Machine-learning estimates, not calculations

monoclinic HfO2, carbon replacing an oxygen atom next to a Li_Hf substitution by ML-HSE06 → association energy for C_O(0) + Li_Hf(-3) → C_O–Li_Hf(-3) 0.65 eV
diamond cubic Si, nearest-neighbor pair of a cobalt interstitial and arsenic at a silicon site by ML-predicted HSE06 → binding energy (positive if they attract) (Fermi level at mid-gap) -0.51 eV
monoclinic Ga2O3, C on the Ga site next to a Re_Ga substitution by surrogate HSE06 (remark: shallow levels aren't counted) → E_C − ε(+2/+1) 0.97 eV